Calculated results with some random noise added

Formula	Symmetry	System	Functional	Result
baddeleyite-type HfO2	-	indium in place of one hafnium atom paired with nitrogen replacing an oxygen atom	approximate HSE06	thermodynamic charge transition level (+1/-2) from the valence band 1.96 eV
HfZrO4	Pc	La_Hf substitution next to Y on the Hf site, an ordered alloy	approximate HSE06	binding energy (positive if they attract) (La_Hf(-1) + Y_Hf(-1) → La_Hf–Y_Hf(-2)) -0.39 eV